Estimated by a model fitted to DFT

ML-estimated HSE06 predicts that C on O's site next to P on O's site in θ-Al2O3 has a E_B (neutral) of 2.12 eV. surrogate HSE06 predicts that Ag on the Hf sublattice immediately neighbouring Y on the Hf sublattice in monoclinic HfO2 has an energy gain upon Ag_Hf(+1) + Y_Hf(0) → Ag_Hf–Y_Hf(+1) of 0.74 eV. estimated HSE06 predicts that substitutional Hf on the Ga site paired with a single Cl interstitial at nearest-neighbour distance in β-Ga2O3 has a complex binding energy, Hf_Ga(+1) + Cl_i(0) → Hf_Ga–Cl_i(+1) of 0.25 eV. estimated HSE06 predicts that interstitial Co with charge 0 in GaN [P63mc] (wurtzite) has a migration barrier of 0.71 eV. ML-r2SCAN gives interstitial copper diffusion in WSe2 [P63/mmc] (bulk 2H, charge 0) a long-range migration barrier of 0.74 eV. ML-estimated r2SCAN gives Co atom at an interstitial site carrying total charge +2 in SiC [P63mc] (4H) a migration barrier of 2.46 eV. ML-estimated HSE06 gives P on O's site next to S on O's site in wurtzite ZnO (remark: shallow levels aren't counted) a transition level above valence band (+1/0) of 1.33 eV. surrogate HSE06 gives one B atom in place of a host Si atom with O at a site normally held by Si as its nearest neighbour in α-quartz SiO2 (remark: shallow levels aren't counted) a +1/0 charge-state transition energy above the VBM of 1.71 eV. ML-predicted HSE06 predicts that the B_Hf-Ga_Hf pair in HfZrO4 [Pc] (an ordered alloy) (remark: shallow levels aren't counted) has a E(0/-2) − E_VBM of 1.41 eV. estimated HSE06 gives substitutional B on the Ga sublattice paired with substitutional Ta on the Ga sublattice in zinc-blende GaAs (remark: shallow levels aren't counted) a (+1/0) level measured from the valence band maximum of 0.9 eV. estimated HSE06 predicts that the nearest-neighbour pair of Ga substituting for O and the Nb-on-Zr substitution in monoclinic ZrO2 (remark: shallow levels aren't counted) has an energy of the +1/0 transition above the valence band top of 2.87 eV. ML-estimated HSE06 gives the Ti_Al substitutional defect with W at a site normally held by Al as its nearest neighbour in w-AlN a fixed-charge binding energy (q = 0) of 0.62 eV. ML-predicted HSE06 predicts that the -1 state of vacancy-assisted Ba on Si sites (with V_Si) in Si (diamond-cubic) has an activation energy for migration of 2.76 eV. estimated r2SCAN gives In on interstitial sites, q = +3 in Si2N2O [Cmc21] (orthorhombic) a migration enthalpy of 0.94 eV. ML-HSE06 gives the Ag_Zn-O_i complex in crystalline InGaZnO4, with Ga and Zn ordered in rows (remark: shallow levels aren't counted) a transition level above valence band (+1/0) of 0.61 eV.